{"compound": "TiNiBi2Te6O18", "space_group": "P2/m", "method": "ML-HSE06", "estimated minimum direct band gap with spin-orbit coupling [eV]": 3.62}
{"compound": "Li₂CaCeF₈", "space_group": "I4̄, #82", "method": "ML-HSE06", "estimated minimum direct band gap with spin-orbit coupling [eV]": 4.65}
{"compound": "ScAuTe₂", "space_group": "R3̄m, #166", "method": "ML-r²SCAN", "estimated minimum direct band gap with spin-orbit coupling [eV]": 0.89}
{"compound": "SrBiH₇", "space_group": "P2₁/m, #11", "method": "ML-HSE06", "estimated minimum direct band gap with spin-orbit coupling [eV]": 2.50}
{"compound": "Cs₄Hf₅O₁₂", "space_group": "P3̄m1, #164", "method": "ML-HSE06", "estimated minimum direct band gap with spin-orbit coupling [eV]": 5.11}
{"compound": "La₂TlS₄Cl", "space_group": "C2/m, #12", "method": "ML-r2SCAN+rVV10", "estimated minimum direct band gap with spin-orbit coupling [eV]": 1.61}
{"compound": "Ag₁₅Hg₂Al₁₅O₃₂", "space_group": "C2/m, #12", "method": "ML-HSE06", "estimated minimum direct band gap with spin-orbit coupling [eV]": 2.66}
{"compound": "SrSn4Te5", "space_group": "Immm", "method": "ML-r2SCAN+rVV10", "estimated minimum direct band gap with spin-orbit coupling [eV]": 0.33}
{"compound": "RhAlO₃", "space_group": "R3m, #160", "method": "ML-r²SCAN", "estimated minimum direct band gap with spin-orbit coupling [eV]": 2.16}
{"compound": "InAs₂Se₄Br", "space_group": "C2/m, #12", "method": "ML-HSE06", "estimated minimum direct band gap with spin-orbit coupling [eV]": 1.53}
{"compound": "SrCl₂ (strontium chloride)", "space_group": "Pnma, #62", "method": "ML-HSE06", "estimated minimum direct band gap with spin-orbit coupling [eV]": 6.78}
{"compound": "RbTl₂IF₂", "space_group": "P2₁/m, #11", "method": "ML-r2SCAN+rVV10", "estimated minimum direct band gap with spin-orbit coupling [eV]": 3.14}